Estimates, from a fitted model

# ML-estimated highest phonon frequency [cm^-1]
CaGdTiF₉ is 666
PrAgCl₄ is 237
SmTeF is 282
Pt₃Ta₄Te₁₆ (C2/m, No. 12) is 207
Rb₂SnF₆ is 563
CsCdFeF6 is 570
EuH₁₂I(N₂Cl)₂ (C2/m, No. 12) is 2925
TeB2Pt2C is 1080
EuSbO₄ (I4₁/a, No. 88) is 737
Sr2LiClO6 is 887
EuPd₂Si₀.₉Ge₁.₁ is 313
KVOH₄ is 2148
VIrTe₄ is 254
Pr₃BiO₇ is 642
Hg₃CaNb₂O₉ is 806
Dy₂Au₅F₂₁ is 637